Learned estimates of DFT results for real and hypothetical materials (not calculations)

Compound & Symmetry & Functional & Result \\
\hline
ReSi on InGaAs2(110) & - & ML-r2SCAN & interface energy E$_{int}$ 1.6 J/m^2 \\
Ni$_2$Zn$_8$Sc$_3$Zr$_3$(210) surface & P4$_2$, tetragonal & ML-r2SCAN & E$_{vac}$ − E$_F$ 3.8 eV \\